Learned estimates of DFT results for materials that may not exist

When the (131) monoclinic Ca$_3$Zr$_2$TaN$_6$ surface (C2/m, no. 12) is calculated with ML-DFT (r2SCAN), the work function is 1.87 eV.

When monoclinic Fr$_3$CsNb$_2$Al$_2$F$_{12}$ (C2/m, no. 12) is calculated with ML-r²SCAN+U, the electron effective mass is 11.7 m_e.

When CsY2CdHg3F15 (R3) is calculated with ML-GW (G0W0@r²SCAN), the estimated band gap is 5.78 eV.

When Tb on Ag's site in AgGaS2 (I-42d) is calculated with ML-hybrid DFT (HSE06) (remark: further charges may be stable; 4f levels left out), the transition level above valence band (+1/0) is 2.07 eV.

When BaZrSi3O9 (P321) is calculated with ML-DD-r²SCANH with spin-orbit coupling, the estimated band gap is 8.47 eV.

We ran ML-r²SCAN+rVV10 with HSE06 band edges on a film of Pt$_2$Si(112) (I4/mmm) on FeP$_2$(001) (Pnnm) (remark: this method failed a lab check) and found that its electron barrier is 0.80 eV.

We ran ML-r²SCAN+U on triclinic LiFe$_3$O$_4$ (P$\bar{1}$, no. 2) and found that its bulk modulus is 153 GPa.

We ran ML-DFT-PBEsol on the (21$\bar{3}$0) hexagonal Y$_2$Ir$_6$B surface (P$\bar{6}$, no. 174) and found that its work function is 4.21 eV.